NbCrN/gallium nitride (0001̄) contact by ML-r²SCAN with HSE06 band edges (remark: this method failed a lab check) -> electron barrier 0.89 eV